Properties predicted by machine learning for known or invented materials (not simulated directly).

Compound	Symmetry	Case	Method	Ionization energy [eV]
IrSnCa2SbO8	C2	(001) surface plane	ML-r²SCAN	3.6
KScTe2 (potassium scandium telluride)	R-3m	(10-14) surface plane	ML-r²SCAN	4.6
K2PbZnO4 (potassium lead zinc oxide)	P2/c	(120) surface plane	ML-r2SCAN+rVV10	4.3
GaAl5Sb6	P31m	(2-1-14) surface	ML-r2SCAN+rVV10	5.0